Estimates for ideal, clean interfaces

[estimated r2SCAN+rVV10] hexagonal Zr(0001)/orthorhombic PtSi(101): work of separation = 4.13 J/m²